Machine-learning estimates, not calculations

ML-r2SCAN+rVV10 predicts that the LiYF₄(101)/W(110) interface (remark: this method failed a lab check: a work of adhesion's change between two substrates) has a W_sep of 0.58 J/m^2.
ML-r2SCAN+rVV10 predicts that a cubic Si(111)/rhombohedral SrCN₂(112̄0) junction has a W_sep of 1.39 J/m^2.
ML-r2SCAN+rVV10 predicts that a cubic ZrRu(100)/L12 VRh₃(110) junction has a W_sep of 5.01 J/m^2.
ML-r2SCAN+rVV10 predicts that a C11b TaNi₂(110)/hexagonal Hf(101̄0) junction has a W_sep of 4.22 J/m^2.
ML-r2SCAN+rVV10 predicts that Tl(0001) on Mg-ended KMgF3(001) (cubic perovskite structure) (remark: this method failed a lab check: a work of adhesion's change between two substrates) has a W_sep of 0.33 J/m^2.
ML-r2SCAN+rVV10 gives an A15 Nb₃Te(111)/cubic Nb₃Ge(111) junction a W_sep of 4.64 J/m^2.
ML-r2SCAN+rVV10 predicts that a B2 YbIn(111)/cubic La(100) junction has a W_sep of 1.99 J/m^2.
ML-r2SCAN+rVV10 gives an orthorhombic AgCuS(100)/wurtz-stannite AgCd₂GaS₄(010) junction a W_sep of 0.71 J/m^2.
ML-r2SCAN+rVV10 gives a hexagonal GaS(0001)/rhombohedral RbDyO₂(0001) junction a W_sep of 0.22 J/m^2.
ML-r2SCAN+rVV10 predicts that a tetragonal MoSi₂(001)/hexagonal NbN(101̄1) junction has a W_sep of 3.46 J/m^2.
ML-r2SCAN+rVV10 gives the ReO₃(110)/Sc(0001) interface (remark: this method has passed no lab check, and failed one on pairs that react) a W_sep of 4.08 J/m^2.
ML-r2SCAN+rVV10 predicts that a cubic KMgF₃(100)/defect chalcopyrite ZnAl₂Se₄(100) junction has a W_sep of 0.21 J/m^2.
ML-r2SCAN+rVV10 predicts that Al(001) on HfSiO4(100) (zircon structure) (remark: this method failed a lab check: a work of adhesion's change between two substrates) has a W_sep of 0.85 J/m^2.
ML-r2SCAN+rVV10 gives a tetragonal Zr₂Ni(101)/tetragonal WSi₂(001) junction a W_sep of 4.39 J/m^2.
ML-r2SCAN+rVV10 predicts that a rhombohedral HgIn(011̄2)/tetragonal Y₂BiO₂(101) junction has a W_sep of 0.92 J/m^2.
ML-r2SCAN+rVV10 predicts that a trigonal Ta₂C(0001)/SiC(110) (F4̄3m) junction (remark: this method failed a lab check: work of separation) has a W_sep of 4.37 J/m^2.
ML-r2SCAN+rVV10 predicts that P63/mmc Hf3Al3C5(0001) on Pm-3m YAg(111) has a W_sep of 2.56 J/m^2.
ML-r2SCAN+rVV10 predicts that an orthorhombic BaSiN₂(010)/cubic SrTiO₃(110) junction has a W_sep of 0.6 J/m^2.
ML-r2SCAN+rVV10 gives an orthorhombic Ag₃Sn(100)/orthorhombic Pb₃O₄(110) junction (remark: this method failed a lab check: work of separation) a W_sep of 0.75 J/m^2.
ML-r2SCAN+rVV10 gives P21/c MoO2(10-1) on R-3m Ti5Al2C3(0001) a W_sep of 4.2 J/m^2.
ML-r2SCAN+rVV10 predicts that P63/mcm Ti5Si3(10-10) on Cmcm TiSi2(021) has a W_sep of 3.53 J/m^2.
ML-r2SCAN+rVV10 gives a 4H-CdBr₂(0001)/rhombohedral Bi₂Te₂Se(0001) junction a W_sep of 0.2 J/m^2.
ML-r2SCAN+rVV10 gives the LaOCl(001)/CoAl(110) interface (remark: this method failed a lab check: a work of adhesion's change between two substrates) a W_sep of 0.42 J/m^2.
ML-r2SCAN+rVV10 predicts that a cubic LaMg₂(111)/tetragonal TiAl₃(112) junction has a W_sep of 2.08 J/m^2.
ML-r2SCAN+rVV10 predicts that the LiNbO₃(112̄0)/Ca(111) interface (remark: this method failed a lab check: a work of adhesion's change between two substrates) has a W_sep of 1.92 J/m^2.
ML-r2SCAN+rVV10 gives a tetragonal Zr₂Ni(110)/cubic ScS(100) junction a W_sep of 1.92 J/m^2.
ML-r2SCAN+rVV10 gives a trigonal Ag₂BaS₂(0001)/trigonal Sm₂O₂S(0001) junction a W_sep of 0.62 J/m^2.
ML-r2SCAN+rVV10 predicts that a hexagonal Ti₂AlC(0001)/cubic YIr₂(110) junction has a W_sep of 4.87 J/m^2.
ML-r2SCAN+rVV10 predicts that a cubic YMg(111)/trigonal SrSb₂O₆(112̄0) junction (remark: this method failed a lab check: work of separation) has a W_sep of 4.4 J/m^2.
ML-r2SCAN+rVV10 gives I4/mcm Hf2Ge(101) on P-3m1 CaMg2As2(10-11) (remark: this method failed a lab check: work of separation) a W_sep of 1.44 J/m^2.
ML-r2SCAN+rVV10 gives R-3m PtCoO2(01-12) on Pm-3m HoTl(110) a W_sep of 3.14 J/m^2.
ML-r2SCAN+rVV10 gives P63/mmc WS2(0001) on R-3 ScCl3(0001) a W_sep of 0.21 J/m^2.